Estimated by a model fitted to DFT

ML-r²SCAN+rVV10 run on TiIr3(100)/CoAl(110) finished: ideal work of separation (W_sep) = 5.22 J m-2
ML-r²SCAN+rVV10 run on P6/mmm YSi2(11-20) on Im-3m Nb(111) finished: ideal work of separation (W_sep) = 3.1 J m-2
ML-r²SCAN+rVV10 run on Al3Sc(111)/Mg-terminated MgB2(0001) (aluminium diboride structure) interface (remark: this method has passed no lab check, and failed one on pairs that react) finished: separation work = 2.04 J m-2
ML-r²SCAN+rVV10 run on cubic GeTe(110)/CdCN2(01-12) finished: ideal work of separation (W_sep) = 0.45 J m-2